Surrogate-model predictions

{"compound": "alpha-quartz GeO2", "system": "Mg_Ge-F_i complex", "method": "ML-estimated HSE06", "association energy for Mg_Ge(0) + F_i(-1) → Mg_Ge–F_i(-1) [eV]": 1.27}
{"compound": "AlAs", "space_group": "F-43m", "system": "La migration by the vacancy mechanism, zinc-blende, on Al's site, paired with a vacancy of Al, charge -3", "method": "ML-HSE06", "migration barrier [eV]": 2.38}
{"compound": "hafnon, HfSiO4", "system": "Al on Si's site next to B on Si's site", "method": "ML-HSE06", "binding energy (positive if they attract) (Al_Si(-1) + B_Si(+1) → Al_Si–B_Si(0)) [eV]": 1.09}
{"compound": "YF3", "system": "mobile interstitial Re carrying total charge +2, orthorhombic", "method": "estimated r2SCAN", "activation energy for migration [eV]": 1.95}
{"compound": "CaF2", "space_group": "Fm-3m", "system": "interstitial Sn atoms in charge state 0, fluorite-type", "method": "surrogate HSE06", "migration barrier [eV]": 0.77}
{"compound": "zinc-blende CdTe", "system": "chlorine at a tellurium site next to lanthanum substituting for cadmium", "method": "estimated HSE06", "remark": "shallow levels aren't counted", "ε(+2/0) above the valence band maximum [eV]": 1.33}
{"compound": "wurtzite GaN", "system": "In on Ga's site next to a vacancy of N", "method": "ML-HSE06", "binding energy (positive if they attract) (In_Ga(0) + v_N(-1) → In_Ga–v_N(-1)) [eV]": 0.75}
{"compound": "orthorhombic Si2N2O", "system": "Sb atom occupying a Si site beside a Li atom occupying a Si site", "method": "ML-estimated HSE06", "remark": "shallow levels aren't counted", "0/-1 transition level relative to the CBM (downward) [eV]": 4.55}
{"compound": "zinc-blende SiGe", "system": "Be on the Si sublattice next to Ga on the Si sublattice, an ordered alloy", "method": "surrogate HSE06", "remark": "shallow levels aren't counted", "transition level below conduction band (-2/-3) [eV]": 0.72}
{"compound": "h-BN", "space_group": "P63/mmc", "system": "substitutional Fe on the B site and Al substituting for B side by side", "method": "ML-HSE06", "neutral-state association energy [eV]": 0.22}
{"compound": "C-type Sc2O3", "system": "complex of a Be atom occupying a Sc site and a H atom at an interstitial site", "method": "ML-HSE06", "binding energy with the Fermi level at the conduction band's bottom [eV]": 0.07}
{"compound": "2H-MoS2", "space_group": "P63/mmc", "system": "C on Mo's site next to Li on Mo's site", "method": "ML-HSE06", "association energy for C_Mo(0) + Li_Mo(0) → C_Mo–Li_Mo(0) [eV]": 1.41}